Crystal, Space group, Method, Optical birefringence
hexagonal GdTeCl, P6₃mc, ML-r²SCAN and r²SCAN+rVV10, 0.449